ML-DD-r2SCANH with spin-orbit coupling predicts that Mg4O3S (space group #25) has an estimated energy band gap of 5.62 eV.
ML-r2SCAN meta-GGA predicts that LaCo2GeSc (space group I4mm) has a bulk modulus B0 of 81 GPa.
ML-HSE06 hybrid DFT gives BaSiTeO6 (space group #90) an optical dielectric constant of 3.15.
ML-HSE06 + spin-orbit coupling gives Si0.28125Ge0.71875/Ge on AlAs(001) (remark: this method failed a lab check) a band offset VBM(Si0.28125Ge0.71875) − VBM(Ge) of -0.21 eV.
ML-r2SCAN+rVV10 gives Tl3Sb2ErH6 (space group #111) a valence-band hole effective mass of 0.34 m₀.
ML-r2SCAN meta-GGA predicts that the (0 1 1) face of YMn2O6 (space group #51) has an E_surf of 0.96 J m⁻².
ML-r2SCAN meta-GGA gives Rh3Zn2Al (space group #164) an estimated energy band gap of 0.00 eV.
ML-r2SCAN meta-GGA gives scandium in contact with aluminum nitride (10-10) an interfacial energy γ of -0.21 J m⁻².